These calculated values have been blurred a little, so none is exact.

In this work, the (2+/1+) thermodynamic transition level below the conduction band edge for a N dopant on an O site complexed with a N dopant on an O site in m-zirconium dioxide at the approximate HSE06 level is about 2.60 eV.
With the approximate HSE06 functional, the energy of segregation to the interface from within GaAs for the S-for-As or S-for-P substitution at the heterointerface of In0.5Ga0.5P on (001)-oriented GaAs (1.56×10¹⁴ per cm²) works out to about -0.1 eV.
Checked the approximate r²SCAN metastable (4+/3+) thermodynamic transition level above the valence band edge for F on C's site next to N on C's site in 4H-SiC (P63mc) (remark: F_C–N_C(+4) may not be converged) and got 0.1 eV.
The approximate HSE06 E_b (neutral defects, positive if bound) for a substitutional As atom complexed with a H interstitial in diamond (carbon) is 1.78 eV.
We consider substitutional Te on Ge or Si sites at the Si0.5Ge0.5/Si(110) interface (0.6×10¹⁴ per cm²) (remark: the alloy is an ordered stand-in), for which the approximate r²SCAN segregation energy from bulk Si is 0.02 eV.
We report the approximate HSE06 migration barrier along [0 1 0] for interstitial Br diffusion in β-gallium(III) oxide (q=+1) as 0.08 eV.
The short answer is that the approximate r2SCAN+rVV10 with HSE06 band edges conduction-band edge of Mg(OH)2 above that of GaS for a Mg(OH)2/GaS van der Waals heterostructure is 2.91 eV.
For Al on Zn's site next to N on Te's site in ZnTe (F-43m), the approximate HSE06 E_b (neutral defects, positive if bound) is 2.6 eV.
